Compound  Space group  System  Method  Remark  Result
ZrCu2Ga2  I4/mmm  (112) slab  ML-RPBE  -  adsorption energy of atomic oxygen at the GGA-RPBE level -0.92 eV
PtTe on c-BN(001)  -  -  ML-r2SCAN meta-GGA  -  specific interface energy γ_i 4.34 J m⁻²
HoCd2  P6/mmm  -  ML-r2SCAN meta-GGA  4f levels left out  estimated E_gap 0.00 eV
KCoHNb3O10  C2  -  ML-HSE06 hybrid DFT  -  estimated E_gap 3.22 eV